InSb/Al0.1875Ga0.8125As0.75Sb0.25 (substrate: GaAs(001)) / ML-HSE06 + spin-orbit coupling (remark: this method failed a lab check) / hole barrier from the first layer into the second: 1.15 eV
CdSe/In0.9375Al0.0625As0.6875P0.3125 on Hg0.25Mg0.75Se(110) / ML-HSE06 + spin-orbit coupling (remark: this method failed a lab check) / hole barrier from the first layer into the second: -0.63 eV
InAs/Al0.3125In0.6875As (substrate: GaSb(110)) / ML-HSE06 + spin-orbit coupling (remark: this method failed a lab check) / hole barrier from the first layer into the second: 0.07 eV
In0.8125Ga0.1875P/Ge0.96875Sn0.03125 on ZnSe(001) / ML-HSE06 + spin-orbit coupling (remark: this method failed a lab check) / hole barrier from the first layer into the second: -0.98 eV